Estimates for ideal, clean interfaces

P4/mcc TaTe4(100) on Pm-3m CoAl(111); ML-estimated r2SCAN+rVV10; work per unit area to separate the interface into two free surfaces 2.3 J/m²
zircon-type TbVO<sub>4</sub> (110) on a tetragonal AcOBr (001) substrate; ML-estimated r2SCAN+rVV10; work per unit area to separate the interface into two free surfaces 0.5 J/m²
orthorhombic CaCl<sub>2</sub> (010) on a hexagonal WS<sub>2</sub> (0001) substrate; ML-estimated r2SCAN+rVV10; work per unit area to separate the interface into two free surfaces 0.1 J/m²
fcc Cu (100) on a monoclinic Lu<sub>2</sub>WO<sub>6</sub> (001) substrate; ML-estimated r2SCAN+rVV10 (remark: this method failed a lab check: work of separation); work per unit area to separate the interface into two free surfaces 1.3 J/m²
orthorhombic TiSi (001) on a C15 YRh<sub>2</sub> (110) substrate; ML-estimated r2SCAN+rVV10; work per unit area to separate the interface into two free surfaces 3.7 J/m²
orthorhombic LaYO<sub>3</sub> (110) on a loellingite FeAs<sub>2</sub> (001) substrate; ML-estimated r2SCAN+rVV10; work per unit area to separate the interface into two free surfaces 1.5 J/m²
rhombohedral LiCoO2 (0001)/rhombohedral NaNO3 (0001); ML-estimated r2SCAN+rVV10; work per unit area to separate the interface into two free surfaces 0.5 J/m²
AlB2-type YbSi<sub>2</sub> (10-11) on a half-Heusler YNiSb (110) substrate; ML-estimated r2SCAN+rVV10 (remark: this method failed a lab check: work of separation); work per unit area to separate the interface into two free surfaces 1.8 J/m²
Im-3m Ta(110) on Pm-3m Cu3Au(110); ML-estimated r2SCAN+rVV10; work per unit area to separate the interface into two free surfaces 4 J/m²
NaCl-type LaBi (100) on an orthorhombic ZrPtGe (001) substrate; ML-estimated r2SCAN+rVV10; work per unit area to separate the interface into two free surfaces 1.8 J/m²
cubic PtAl (111) on a tetragonal Ti<sub>4</sub>O<sub>5</sub> (100) substrate; ML-estimated r2SCAN+rVV10; work per unit area to separate the interface into two free surfaces 3.2 J/m²
trigonal MgBe<sub>2</sub>N<sub>2</sub> (0001) on a tetragonal Bi<sub>2</sub>O<sub>2</sub>Se (103) substrate; ML-estimated r2SCAN+rVV10; work per unit area to separate the interface into two free surfaces 0.8 J/m²
bct Pa (110) on an orthorhombic AuSn<sub>4</sub> (010) substrate; ML-estimated r2SCAN+rVV10; work per unit area to separate the interface into two free surfaces 2.3 J/m²
Sc (0001) in contact with Pd-terminated PdCoO<sub>2</sub> (0001); ML-estimated r2SCAN+rVV10 (remark: this method has passed no lab check, and failed one on pairs that react); reversible work per unit area to separate the interface into two free surfaces 5.8 J/m²
Ga (010) in contact with W<sub>2</sub>C (101); ML-estimated r2SCAN+rVV10 (remark: this method has passed no lab check, and failed one on pairs that react); reversible work per unit area to separate the interface into two free surfaces 3.1 J/m²
Fm-3m Co2MnSi(111) on Fm-3m Ag(111); ML-estimated r2SCAN+rVV10; work per unit area to separate the interface into two free surfaces 2.7 J/m²
La (001) in contact with Zr-terminated Zr<sub>2</sub>SnC (0001); ML-estimated r2SCAN+rVV10 (remark: this method has passed no lab check, and failed one on pairs that react); reversible work per unit area to separate the interface into two free surfaces 2.3 J/m²
Pm-3n V3Sb(100) on Cmcm TiSi2(001); ML-estimated r2SCAN+rVV10; work per unit area to separate the interface into two free surfaces 3.1 J/m²
hexagonal SrAs (10-10) on a trigonal BaMg<sub>2</sub>Sb<sub>2</sub> (0001) substrate; ML-estimated r2SCAN+rVV10; work per unit area to separate the interface into two free surfaces 0.9 J/m²
trigonal Sb<sub>2</sub>Te (0001) on a monoclinic YTaO<sub>4</sub> (010) substrate; ML-estimated r2SCAN+rVV10 (remark: this method failed a lab check: work of separation); work per unit area to separate the interface into two free surfaces 0.3 J/m²
C2/m Y2Si2O7(110) on Fm-3m GeTe(100); ML-estimated r2SCAN+rVV10; work per unit area to separate the interface into two free surfaces 0.4 J/m²
orthorhombic SrSn (010) on a D8m V<sub>5</sub>Si<sub>3</sub> (101) substrate; ML-estimated r2SCAN+rVV10; work per unit area to separate the interface into two free surfaces 1.9 J/m²
orthorhombic Ag<sub>2</sub>SiO<sub>3</sub> (010) on an orthorhombic SrZrO<sub>3</sub> (001) substrate; ML-estimated r2SCAN+rVV10; work per unit area to separate the interface into two free surfaces 1.3 J/m²
tetragonal TaO<sub>2</sub> (100) on a tetragonal Sr<sub>4</sub>As<sub>2</sub>O (101) substrate; ML-estimated r2SCAN+rVV10 (remark: this method failed a lab check: work of separation); work per unit area to separate the interface into two free surfaces 1 J/m²
Pm-3m ThTe(110) on Pm-3m YbIn(111); ML-estimated r2SCAN+rVV10; work per unit area to separate the interface into two free surfaces 1.5 J/m²
P6422 TaSi2(0001) on P6/mmm YSi2(11-20); ML-estimated r2SCAN+rVV10; work per unit area to separate the interface into two free surfaces 2.7 J/m²
α-W (110) on a hcp Lu (0001) substrate; ML-estimated r2SCAN+rVV10; work per unit area to separate the interface into two free surfaces 4 J/m²
A15 Cr<sub>3</sub>Si (100) on an orthorhombic NiSi (001) substrate; ML-estimated r2SCAN+rVV10; work per unit area to separate the interface into two free surfaces 4 J/m²
rhombohedral CuGaO<sub>2</sub> (01-12) on a tetragonal CdSnP<sub>2</sub> (100) substrate; ML-estimated r2SCAN+rVV10; work per unit area to separate the interface into two free surfaces 0.7 J/m²
Fe (110) in contact with MoN (0001); ML-estimated r2SCAN+rVV10 (remark: this method has passed no lab check, and failed one on pairs that react); reversible work per unit area to separate the interface into two free surfaces 4 J/m²
Fm-3m Ir(100) on P63mc GaN(11-20); ML-estimated r2SCAN+rVV10 (remark: this method failed a lab check: work of separation); work per unit area to separate the interface into two free surfaces 3.2 J/m²
cubic BeS (100) on a rhombohedral AlF<sub>3</sub> (01-12) substrate; ML-estimated r2SCAN+rVV10; work per unit area to separate the interface into two free surfaces 1.5 J/m²